Machine-learning estimates, not calculations

Task: estimate the ML-HSE06 result for N at a site normally held by O and the Cu_i defect on neighbouring sites in monoclinic ZrO2 [P21/c].
Answer: binding energy (positive if they attract) (Fermi level at mid-gap) 0.72 eV

Q: What does surrogate HSE06 give for a beryllium atom at an interstitial site beside a La_Hf substitution in HfO2 [Pca21]?
A: The E_B (neutral) is 3.32 eV.

Q: What does ML-predicted HSE06 give for a complex of K replacing a Zn atom and a Li_i interstitial in wurtzite ZnO?
A: The binding energy (Fermi level at the valence band's top) is 0.32 eV.

Q: What does ML-predicted HSE06 give for interstitial Mn next to one Mn atom in an interstitial position in diamond cubic Si [Fd-3m]?
A: The binding energy with pair and constituents neutral is 1.13 eV.

Task: estimate the ML-estimated HSE06 result for the 1NN complex of Be substituting for La with C at an interstitial site in rhombohedral LaAlO3 [R-3c].
Answer: binding energy (Fermi level at the conduction band's bottom) 1.01 eV

Q: What does ML-predicted HSE06 give for Mg on C's site next to Ru on C's site in diamond?
A: The binding energy of the complex formed via Mg_C(-1) + Ru_C(+2) → Mg_C–Ru_C(+1) is 5.47 eV.

Q: What does ML-estimated HSE06 give for the Al_Hf-C_Hf pair in zircon-type HfSiO4?
A: The fixed-charge binding energy (q = 0) is 0.9 eV.

Q: What does estimated DFT-HSE06 give for a defect pair of a copper interstitial and a vanadium interstitial in 4H-silicon carbide [P63mc]?
A: The binding energy (positive if they attract) (Cu_i(+1) + vanadium_i(0) → Cu_i–vanadium_i(+1)) is 0.92 eV.

Task: estimate the surrogate HSE06 result for a complex of As on the B site and an extra, interstitial Mn atom in cubic BAs.
Answer: association energy for As_B(+2) + Mn_i(+1) → As_B–Mn_i(+3) -0.85 eV

Task: estimate the surrogate HSE06 result for the Cu_i-O_i complex in zinc-blende GaAs [F-43m].
Answer: binding energy with pair and constituents neutral 0.25 eV

Task: estimate the ML-estimated HSE06 result for the nearest-neighbour pair of Cd substituting for Ga and the Ni_i defect in wurtzite GaN.
Answer: binding energy for all-neutral constituents 2.26 eV

Task: estimate the ML-HSE06 result for a single Zr atom replacing O as a nearest neighbour of the Hf monovacancy in Hf0.5Zr0.5O2 in hafnia's polar orthorhombic form, with Hf and Zr in alternate (001) planes.
Answer: binding energy (positive if they attract) (between neutral defects) 11.85 eV

Q: What does estimated HSE06 give for the Hf_La-C_i complex in hexagonal La2O3 [P-3m1]?
A: The association energy for Hf_La(-1) + C_i(-2) → Hf_La–C_i(-3) is 0.82 eV.

Q: What does ML-HSE06 give for a complex of Al replacing a Zn atom and a B_In substitution in InGaZnO4 [P2/m] (an ordered alloy)?
A: The binding energy (positive if they attract) (Al_Zn(+1) + B_In(0) → Al_Zn–B_In(+1)) is 0.13 eV.

Q: What does estimated HSE06 give for a complex of an arsenic atom occupying a gallium site and an iron atom at an interstitial site in monoclinic Ga2O3?
A: The energy gain upon As_Ga(0) + Fe_i(+1) → As_Ga–Fe_i(+1) is 0.21 eV.

Task: estimate the estimated HSE06 result for a nearest-neighbor pair of P in place of one In atom and substitutional Cu on the In sublattice in zinc-blende InP [F-43m].
Answer: neutral complex dissociation energy 2.54 eV